Properties predicted by machine learning for known or invented materials.

Zr7S8 in Fm-3m by ML-r²SCAN -> bulk modulus K 122 GPa
melt-quenched amorphous Sb<sub>18</sub>Se<sub>8</sub>Te<sub>74</sub> by ML-r²SCAN (remark: a learned potential made the glass) -> static dielectric constant ε<sub>0</sub> 41.3